Machine-learning estimates, not calculations

Substitutional carbon on the boron site next to substitutional scandium on the boron site in hexagonal boron nitride was studied in surrogate HSE (remark: shallow levels aren't counted), where its transition level above valence band (-1/-2) equals 5.48 eV.

Within surrogate HSE, La on Hf's site next to interstitial Cr in monoclinic HfO2 in P21/c (remark: shallow levels aren't counted) is found to have a transition level above valence band (-2/-3) of 5.68 eV.

Substitutional niobium on the zirconium site next to a beryllium interstitial defect in monoclinic zirconia in P21/c was studied in ML-estimated HSE (remark: shallow levels aren't counted), where its transition level above valence band (+2/+1) equals 3.69 eV.

Within surrogate HSE, substitutional hafnium on the silicon site next to substitutional zinc on the silicon site in quartz (silica) in P3221 (remark: shallow levels aren't counted) is found to have a transition level above valence band (+1/0) of 0.12 eV.

Within ML-predicted HSE, substitutional aluminum on the silicon site next to a manganese interstitial defect in 4H-silicon carbide in P63mc (remark: shallow levels aren't counted) is found to have a transition level above valence band (+1/0) of 1.68 eV.

A substitutional selenium dopant next to a cobalt interstitial defect in silicon (Si) was studied in ML-estimated HSE (remark: shallow levels aren't counted), where its transition level above valence band (+1/0) equals 1.02 eV.

Substitutional potassium on the zirconium site next to a zirconium vacancy in HZO (HfZrO4) in Pc (atomically ordered alloy) was studied in ML-HSE (remark: shallow levels aren't counted), where its transition level above valence band (-2/-3) equals 1.83 eV.

Within ML-HSE, substitutional potassium on the aluminum site next to substitutional magnesium on the aluminum site in sapphire (alumina) (remark: shallow levels aren't counted) is found to have a transition level above valence band (-2/-3) of 2.74 eV.